* GaAs/Zn0.75Mg0.25S0.1875Se0.8125, coherently strained to (001)-oriented GaAs: ML-HSE06 with spin–orbit coupling (remark: this method failed a lab check) conduction band offset Ec(Zn0.75Mg0.25S0.1875Se0.8125) − Ec(GaAs) 0.14 eV
* Ca4Te3Se (R3m): ML-r2SCAN+rVV10 isotope-pure κph at room temperature, averaged over directions (BTE, r2SCAN) 1.79 W/(m·K)
* Zr19C16As4 (R-3m), (0001)-oriented surface: ML-RPBE RPBE-calculated adsorption energy E_ads for CO -0.30 eV
* ZrZnAl (P63/mmc): ML-r2SCAN meta-GGA formation enthalpy -0.49 eV per atom
* Zn2SnS4 (P4322): ML-HSE06 hybrid DFT optical permittivity ε_opt 6.04
* Pd2Si(10−11) covered by Pd(111): ML-r2SCAN+rVV10 (remark: this method failed a lab check) interfacial work of separation 3.25 J/m2
* Pd3Ge (Pmmn), (001)-oriented surface: ML-r2SCAN meta-GGA ΔE_ads(H2O) at the r²SCAN level -0.36 eV
* film of crystalline Lu3ScC4 on a-Al2O3, with 4.5 interfacial O atoms per nm²: ML-r2SCAN meta-GGA (remark: a learned potential made the glass) work of separation with slabs frozen at the interface geometry 3.15 J/m2